According to ML-r2SCAN with HSE06's shift, B$_{10}$Ge$_{15}$Se$_{14}$Te$_{61}$ glass (remark: a learned potential made the glass; this method failed a lab check) has an estimated Tauc gap energy E$_T$ of 0.75 eV.